Zr5O2Nb (C2/c) was studied in ML-DFT-LDA, where its Young's modulus of elasticity equals 194 GPa.
Within ML-r²SCAN+rVV10, SeSb2 (P2_1/c) is found to have a Young's modulus of elasticity of 34 GPa.